Q: What does ML-r²SCAN+rVV10 give for amorphous Si-Ge-W-O (cation ratio Si:Ge:W = 47:30:23) (remark: a learned potential made the glass)?
A: The formation energy E<sub>f</sub> is -2.37 eV per atom.